Properties predicted by machine learning (not first-principles results).

| Compound | Space group | Theory | Phonon-limited resistivity at 300 K [μΩ cm] |
|---|---|---|---|
| Zr5O2N | C2/c, monoclinic | ML-r2SCAN meta-GGA | 126 |
| Ca3Co | C2/m | ML-r2SCAN meta-GGA | 28.8 |
| TbNi4Sn | Cmmm | ML-r2SCAN meta-GGA | 17.2 |
| NiZrSe | P2_13, cubic | ML-PBEsol + SOC | 82 |
| LiMo2N3 | P6_3/mcm, hexagonal | ML-DFT (PBEsol) | 43.1 |
| Ca4Y9Sc6Ag2Ge15 | Pmm2 | ML-r2SCAN meta-GGA | 119 |
| YMgRh2Ge2 | P-3m1 | ML-r2SCAN meta-GGA | 21.6 |
| La3W2As6 | P212121 | ML-r2SCAN meta-GGA | 133 |
| Y2Co2In | P4/mbm, tetragonal | ML-r2SCAN meta-GGA | 69 |
| NaPbRh6In8 | Pm-3, cubic | ML-r2SCAN meta-GGA | 27.3 |
| Sc2BiSe | R3m, rhombohedral | ML-DFT (PBEsol) | 54 |
| Co2CuTe4AuS4 | P2/m, monoclinic | ML-r2SCAN meta-GGA | 85 |